Compound & Space group & Theory & C$_{33}$ [GPa] \\
\hline
BaO$_{6}$RuSb & P312 & ML-r2SCAN & 106 \\
Ag$_{4}$BaLa$_{3}$ & P4/mmm & ML-r2SCAN & 64 \\